Estimates, from a fitted model

For each compound: ML-estimated formation enthalpy [eV per atom]; ML-estimated thermal conductivity λ [W/(m K)]; ML-estimated tensile modulus [GPa]; ML-estimated shear modulus μ [gigapascals]; ML-estimated Debye temperature θ_D [K]
TiMg3, 0.01 40.8 76 31 420
Gd2MnN3, -1.45 5.2 230 100 430
orthorhombic CuZrN2 (No. 63), -0.93 11.7 197 76 450
Gd1.9Y0.1O3, -3.79 4.12 155 60 380
Br2CaCd2Cl8Rb4, -2.03 0.64 27.3 11 180
HfAl2.36Zn0.64, -0.43 36.3 188 77 420
Bi2Pt3I12, -0.30 0.60 21.5 8 110
CeNH, -1.31 4.69 139 56 370
Cs6In4S9, -1.23 0.91 24.1 9 160
K3InN2, -0.10 2.85 44.6 17 260
PrGa4, -0.52 20.0 97 38 290
Bi0.94Sb0.06, 0.01 8.4 37.4 13 120
ErHg3BSb5O17, -1.72 1.71 120 46 330
Na3SnTe3, -0.78 0.60 22.5 9 160
Si4H6O11, -2.24 3.44 56 24 480
AlSn3, -0.08 38.2 49.5 18 210
Ba7Ti3O13, -3.30 1.70 89 35 320
Gd4SnIr4SO18, -2.18 3.28 136 52 350
tetragonal Y2Al8Co (No. 123), -0.46 32.1 157 65 520
Cr4WO12, -1.94 3.27 71 28 350
cubic DyAs3 (No. 221), -0.78 9.2 97 39 250
Ba2Sn, -0.68 0.70 27.8 11 140
monoclinic Sr2CdSbN (No. 11), -0.80 1.61 74 31 250
KCo(SO4)2, -1.68 3.06 64 26 390